ML estimates (not simulated directly)

Compound, Symmetry, System, Method, Remark, Result
Y2Si2O7, P2_1/c, Ag interstitial defect, "an ML model of the study of a defect (r²SCAN, against HSE06's band edges)", further charges may be stable, "formation energy of the defect with the Fermi level at mid-gap, under growth conditions that favour it 2.9 eV"
amorphous Te8Ga10Se82, -, -, ML-r²SCAN+D3, a learned potential made the glass, formation energy per atom (ΔEf) -0.1 eV per atom
(110)-oriented Sc3ZrN3 surface, I-43m, -, ML-r2SCAN, -, workfunction 3.0 eV
K3LiNi2Mo4O16, P-1, -, ML-r²SCAN+U, -, estimated bandgap 3.7 eV
a-Zr14.7Ta12.6Nb3.4O69.3, -, -, ML-r²SCAN with HSE06's shift, a learned potential made the glass; this method failed a lab check, estimated Tauc band gap 4.6 eV
IrTe3, Im-3, -, ML-r²SCAN+rVV10, -, bulk modulus 79 GPa
InP/InAs0.625P0.375 on GaAs(001), -, -, ML-HSE06 + SOC, this method failed a lab check, VBO (InP − InAs0.625P0.375) -0.4 eV
Mn2CrF6, P4_2/mnm, at 300 K, ML-r²SCAN+U, -, lattice thermal conductivity κ_pure of isotopically pure material 5 W/(m·K)